Values estimated by a neural network.

ML-DFT-PBEsol run on Sr6LiN4 (I-4) finished: ρ(300 K) = 61 μΩ-cm
ML-r²SCAN+rVV10 run on SeO2F2 (P41212) finished: enthalpy of formation = -1.2 eV/atom
ML-DFT-r2SCAN run on RbCu2S3 (Cmcm) finished: ωp = 2.2 eV
ML-r²SCAN+rVV10 run on non-crystalline Y0.5Si0.5O1.75 (remark: a learned potential made the glass) finished: E-modulus = 94 GPa
ML-DFT-r2SCAN run on YPtMgGe2 (I-4m2) finished: ωp = 4.1 eV
ML-r²SCAN+rVV10 with HSE06 band edges run on MgF2 (101)–Pd (111) interface finished: electron injection barrier = 3.9 eV
ML-DFT-r2SCAN run on Al2NiB (Pnma) finished: predicted electronic band gap = 0.0 eV
ML-r²SCAN+rVV10 run on Ho3Fe3Mo4O12 (P21/m) (remark: without LO-TO splitting) finished: highest optical phonon frequency at Γ = 675 cm⁻¹
ML-DFT-r2SCAN run on FeIrPt2 (P4/mmm) finished: ωp = 5.2 eV
ML-r²SCAN+rVV10 run on non-crystalline As23Sb41Te36 (remark: a learned potential made the glass) finished: mass density ρm = 5.8 g/cm^3
ML-r²SCANh run on Mg15PdGe8Si8N32 (P1) finished: predicted electronic band gap = 1.9 eV
ML-DFT-r2SCAN run on Na3Ca2TaO6 (Fddd) finished: bulk modulus B0 = 92 GPa